ML estimates for real and hypothetical materials.

Q: What does ML-HSE06 give for amorphous Si87Sr13 oxide (remark: a learned potential made the glass)?
A: The estimated electronic band gap taking tail states into account is 5.52 eV.

Q: What does ML-r2SCAN+U give for NdMn2O5 in Pbam (at 300 K)?
A: The monoisotopic lattice thermal conductivity is 12.8 W m-1 K-1.